Er/ZnO (000-1) stack | ML-r2SCAN with HSE06 band edges (remark: this method failed a lab check; 4f levels left out) | Schottky barrier height for electrons: -0.10 eV
rhombohedral Co8V5 (#166) | ML-r2SCAN | plasma frequency ω_p: 2.04 eV
MgScInBr6 (P-4) | ML-r2SCAN+rVV10 | effective mass of electrons: 4.0 m_0
PdSb2 (111) on a NaF (100) substrate, fit 2 | ML-r2SCAN+rVV10 with HSE06 band edges (remark: this method failed a lab check) | Schottky barrier height for electrons: 3.97 eV
GaAs/Zn0.6875Hg0.3125S heterojunction, strained to GaAs (001) | ML-HSE06+SOC (remark: this method failed a lab check) | valence-band offset (GaAs minus Hg0.3125Zn0.6875S): 1.05 eV
Au (111)–NiSi (111) (MnP type) interface | ML-r2SCAN+rVV10 (remark: this method failed a lab check) | work of separation: 2.46 J/m^2
a-Si0.6Mg0.4O1.16N0.29/GaAs stack | ML-r2SCAN with hybrid band edges (remark: a learned potential made the glass; this method failed a lab check) | conduction band offset (Si0.6Mg0.4O1.16N0.29 minus GaAs): 2.76 eV
amorphous Sc15.6Si14Sr12.7O45N12.7 | an ML model of a learned potential | mass per unit volume: 3.69 g cm⁻³
ZnF2 (100) on an AgAlSe2 (103) substrate | ML-r2SCAN+rVV10 with HSE06 band edges | valence-band offset (ZnF2 minus AgAlSe2): -4.02 eV
Ga0.75In0.25Sb/AlSb0.8125As0.1875 heterojunction, strained to InP (001) | ML-HSE06+SOC (remark: this method failed a lab check) | valence-band offset (In0.25Ga0.75Sb minus AlAs0.1875Sb0.8125): 0.71 eV
NiGa on CdTe(110) | ML-r2SCAN | interfacial energy per unit area (γ_int): 0.98 J/m^2
LaCu2 (10-11) on a Sr3P4 (110) substrate | ML-r2SCAN+rVV10 with HSE06 band edges (remark: this method failed a lab check) | Schottky barrier height for electrons: 0.26 eV
trigonal CrO8Se2Tl (#164) | ML-r2SCAN | effective mass of electrons: 1.72 m_0
crystalline Ti3TaC4/a-ZrO2 interface, with 2 interfacial O atoms per nm² | ML-r2SCAN (remark: a learned potential made the glass) | unrelaxed work of adhesion: 3.97 J/m^2
Ga0.0625Al0.9375Sb/GaSb heterojunction, strained to AlSb (110) | ML-HSE06+SOC (remark: this method failed a lab check) | valence-band offset (Al0.9375Ga0.0625Sb minus GaSb): -0.47 eV
cubic calcium gallate (#227), Ga-on-Ca antisite | ML-DD-RSH-CAM (remark: further charges may be stable) | (+1/0) defect level above the top of the valence band: 5.85 eV
KNbO3/LaSc0.75Al0.25O3 heterojunction, strained to BaSnO3 (001) | an ML model of a dielectric-dependent hybrid+SOC (remark: this method failed a lab check) | conduction-band offset (LaAl0.25Sc0.75O3 minus KNbO3): 3.13 eV
HfRu on InGaP2(110) | ML-r2SCAN | interfacial energy per unit area (γ_int): 0.75 J/m^2
1L PtSe2/1T-TaSe2 | ML-r2SCAN+rVV10 | rigid work of separation: 0.29 J/m^2
Sr4Ta2O9 (P-3c1) | ML-r2SCANh | ε_∞: 3.39
monoclinic AlIr2Mn (#7) | ML-r2SCAN | plasma frequency ω_p: 2.65 eV
K3In7Bi3Sb6 (Cccm) | ML-r2SCAN+rVV10 | formation enthalpy: -0.26 eV per atom
LaCu2Ga3 (P6/mmm), (20-21) surface | ML-r2SCAN | surface energy: 1.06 J/m^2
largely disordered Cd3Al/a-ZrO2 interface, with 7 interfacial O atoms per nm² | ML-r2SCAN (remark: a learned potential made the glass) | unrelaxed work of adhesion: 3.94 J/m^2
Ag (001)–Ta2Si (101) (CuAl2 type) interface | ML-r2SCAN+rVV10 (remark: this method failed a lab check) | work of separation: 2.68 J/m^2
P3121 BeF2(10-11) on R-3m Th3N4(0001) | ML-r2SCAN+rVV10 (remark: this method failed a lab check) | work of separation: 1.21 J/m^2
Ir3Si (001) on a CdF2 (111) substrate | ML-r2SCAN+rVV10 with HSE06 band edges (remark: this method failed a lab check) | Schottky barrier height for electrons: 0.69 eV
monoclinic Au8InMo4PdV6 (#12) | ML-r2SCAN | predicted energy band gap: 0.00 eV
tetragonal Pa5S4Sb (#87) | ML-r2SCAN | bulk modulus B: 117 GPa
monoclinic Ga7O9 (#11) | ML-r2SCAN | formation enthalpy: -1.91 eV per atom
Be2Al4GeSiN8 (Pmc21) | ML-r2SCAN | rigidity modulus: 147 GPa
Sn (Fm-3m), dilute Si solute | ML-r2SCAN | enthalpy of solution from the pure element: 1.03 eV